Surrogate-model predictions

* monoclinic HfO₂, arsenic–lithium complex (As(O)–Liᵢ): ML-HSE06 binding energy (energy cost of separating the pair) for EF = Ev + Eg/2 0.53 eV